compound  symmetry  functional  elastic constant (C66) [GPa]
PaFeO4  I41/a  ML-r²SCAN  69.6
Ca8Pu5S  I-4  ML-r2SCAN+rVV10  15.9